Estimated by a model fitted to DFT

ML-r2SCAN+rVV10 gives CuZn(110) bonded to titanium carbide (110) (remark: this method has passed no lab check, and failed one on pairs that react) a work of separation of 3.31 J/m².

ML-r2SCAN+rVV10 predicts that Ba(110) on In2O3(110) (bixbyite structure) (remark: this method failed a lab check: a work of adhesion's change between two substrates) has a work of separation of 2.45 J/m².

ML-r2SCAN+rVV10 predicts that P4_2/n Nb3Si(110) on top of Fd-3m LuIr2(110) has a work of separation of 5.61 J/m².

ML-r2SCAN+rVV10 gives scandium(0001) bonded to sodium oxide (111) (remark: this method failed a lab check: a work of adhesion's change between two substrates) a work of separation of 0.6 J/m².

ML-r2SCAN+rVV10 gives Fm-3m thorium mononitride (100) on top of Fm-3m palladium(111) a work of separation of 3.96 J/m².

ML-r2SCAN+rVV10 gives P-3m1 tantalum hemicarbide (10-10) on top of P4/nmm calcium hydride bromide (001) (remark: this method failed a lab check: work of separation) a work of separation of 0.69 J/m².

ML-r2SCAN+rVV10 gives strontium(111) bonded to hafnium monosilicide (210) (remark: this method has passed no lab check, and failed one on pairs that react) a work of separation of 1.6 J/m².

ML-r2SCAN+rVV10 predicts that F-43m cadmium selenide (111)A on top of F-43m gallium antimonide (111)A has a work of separation of 0.94 J/m².

ML-r2SCAN+rVV10 predicts that P6_3/mcm Sc5Ge3(10-10) on top of I4/mmm titanium hydride (101) has a work of separation of 2.15 J/m².

ML-r2SCAN+rVV10 predicts that Fd-3m silicon(110) on top of Pnma lanthanum chromite (100) has a work of separation of 2.29 J/m².

ML-r2SCAN+rVV10 gives Pm-3m trinickel silicide (100) on top of C2/c Cu6Sn5(100) a work of separation of 3.46 J/m².

ML-r2SCAN+rVV10 gives Pm-3n V3Ge(100) on top of Fm-3m tantalum carbide (100) a work of separation of 2.86 J/m².